A fitted model's guesses for known or invented materials:

With ML-r2SCAN+rVV10, we obtain for Fm-3m Co2FeAl(110) on I4mm BaSrTi2O6(110) [perovskite (100)] (remark: this method failed a lab check) a work of separation of 1.77 J/m². Calculations on Fm-3m PtSn2(111) on P63/mmc WSe2(0001) with ML-r2SCAN+rVV10 (remark: this method failed a lab check) yield a work of separation of 0.35 J/m². Calculations on R3c BiFeO3(11-20) on Fm-3m CaF2(110), fit 3 with ML-r2SCAN+rVV10 (remark: this method failed a lab check) yield a work of separation of 1.03 J/m². Calculations on an orthorhombic GeS(100)/tetragonal Ba2ZrO4(001) stack with ML-r2SCAN+rVV10 (remark: this method failed a lab check) yield a work of separation of 0.69 J/m². Calculations on Cm AlGa3N4(010) [wurtzite (11-20)] on Pbcn BiVO4(010) with ML-r2SCAN+rVV10 (remark: this method failed a lab check) yield a work of separation of 1.68 J/m². With ML-r2SCAN+rVV10, we obtain for an antifluorite Na2Te(110)/monazite-type LaVO4(010) stack (remark: this method failed a lab check) a work of separation of 0.61 J/m². Calculations on an orthorhombic SrZrO3(001)/tetragonal Nb3Si2(100) stack with ML-r2SCAN+rVV10 (remark: this method failed a lab check) yield a work of separation of 2.10 J/m². With ML-r2SCAN+rVV10, we obtain for an inverse perovskite Ti3InN(100)/cubic HfO2(111) stack (remark: this method failed a lab check) a work of separation of 1.97 J/m².